Approximate values from a learned model for real and hypothetical materials (not calculations):

[ML-r2SCAN+rVV10] CrCu₂Se₄ homobilayer (remark: this method failed a lab check): work of separation W_sep = 0.354 J/m^2
[ML-r2SCAN] PrPO4 in I41/a: hole effective mass = 4.0 m0